Surrogate-model predictions

Within ML-r2SCAN, diffusing Ti interstitials in charge state +2 in SiC (F-43m) (3C) is found to have a diffusion barrier of 2.58 eV.